Estimated by a model fitted to DFT

- m-hafnium(IV) oxide, defect pair of an iron interstitial defect and a scandium atom occupying a hafnium lattice site: ML-predicted HSE06 complex binding energy for (Sc$_{\mathrm{Hf}}$-Fe$_{\mathrm{i}}$)$^{•••}$ formed from Sc$_{\mathrm{Hf}}$′ + Fe$_{\mathrm{i}}^{••••}$ (energy cost of separating the pair) 1.48 eV